Machine-learning estimates, not calculations

formula, method, remark, interfacial work of separation [J m-2]
fcc Ag(110) with a tetragonal Ta2Ni(211) overlayer, ML-estimated r²SCAN+rVV10, -, 2.93
hexagonal Co(10-11) with a tetragonal YSi2(101) overlayer, ML-estimated r²SCAN+rVV10, -, 3.75
cubic GaP(110) with an orthorhombic CaTiO3(001) overlayer, ML-estimated r²SCAN+rVV10, -, 1.23
cubic CdSe(110) with a trigonal GeO2(10-11) overlayer, ML-estimated r²SCAN+rVV10, -, 0.76
fcc Pb(100) with a cubic TmAu(111) overlayer, ML-estimated r²SCAN+rVV10, -, 1.78
Cmcm SrSn(010) on Pmmn TaNi3(100), ML-estimated r²SCAN+rVV10, -, 1.94
cubic CdS(110) with a cubic SrHg(110) overlayer, ML-estimated r²SCAN+rVV10, this method failed a lab check: work of separation, 1.48
Li(110)/B-terminated TaB2(0001) interface, ML-estimated r²SCAN+rVV10, "this method has passed no lab check, and failed one on pairs that react", 3.51